Approximate values from a learned model for possibly hypothetical materials.

At the ML-r2SCAN meta-GGA level, AmGe₄Mn₅O₂₁Sc in C2/m shows an αV/3 at room temperature of 6 ×10⁻⁶ K⁻¹.
According to an ML model of a dielectric-dependent hybrid with spin–orbit coupling, a β-Al₁.₂₅In₀.₅Ga₀.₂₅O₃/β-Al₀.₅Ga₁.₅O₃ heterostructure grown on β-Al₀.₇₅Ga₁.₂₅O₃(001) (remark: this method failed a lab check) has a conduction band offset (β-Al₀.₅Ga₁.₅O₃ relative to β-Al₁.₂₅In₀.₅Ga₀.₂₅O₃) of 0.0 eV.
At the ML-r2SCAN meta-GGA level, VP2O7 in I212121 (remark: without LO-TO splitting) shows a highest Γ-point phonon frequency of 1243 cm-1.
At the ML-r2SCAN meta-GGA level, the InP (001)/Yb₃Ge₅ interface shows an areal energy density of the interface of 0.2 J m-2.
At the ML-HSE06 hybrid DFT level, amorphous Ge81Y9Sc10 oxynitride with 9% N (remark: a learned potential made the glass) shows a predicted electronic gap counting tail states of 4.1 eV.
At the ML-r2SCAN with HSE06's shift level, ZrO₂–Lu₂O₃–Y₂O₃–La₂O₃ glass (81 mol% ZrO₂, 13.1 mol% Lu₂O₃, 3 mol% Y₂O₃, 3 mol% La₂O₃) (remark: a learned potential made the glass; this method failed a lab check) shows a predicted Tauc band gap of 5.2 eV.
At the ML-r2SCAN+rVV10 level, the CuLiS(2 1 1) surface in F-43m shows a surface formation energy of 0.7 J m-2.
According to ML-r2SCAN meta-GGA, Au₅In₄La₂NiSm₆ in P-6m2 (remark: 4f levels left out) has a predicted VBM–CBM gap of 0.0 eV.
According to ML-r2SCAN+rVV10, Al₅GeSe₄ in P31m has a predicted VBM–CBM gap of 0.0 eV.
At the ML-r2SCAN+rVV10 with HSE06 band edges level, monolayer BiOBr/Ta₂Se (remark: this method failed a lab check) shows an n-type Schottky barrier height of -0.4 eV.
According to ML-HSE06 hybrid DFT, the F_{S} defect in SSeW in Pccn (remark: further charges may be stable) has a donor level (+1/0) above Ev of 0.7 eV.
At the ML-RPBE level, the BFe₄Y(11-23) surface in P6/mmm shows a ΔE_S (RPBE) of -2.8 eV.
At the ML-r2SCAN+rVV10 level, B₀.₆La₀.₄O₁.₀₅N₀.₃ glass (remark: a learned potential made the glass) shows a ΔE_form of -2.7 eV atom⁻¹.
According to ML-r2SCAN meta-GGA, HfKNaS₃ in C2/m has an enthalpy of formation of -1.7 eV atom⁻¹.
At the ML-r2SCAN meta-GGA level, Ca4Mg2Sc5SiPd2N7 in P4/mmm shows a predicted VBM–CBM gap of 0.0 eV.
At the ML-r2SCAN meta-GGA level, Mg₁₆O₃₂SiTi₇ in P2₁ shows an enthalpy of formation of -3.1 eV atom⁻¹.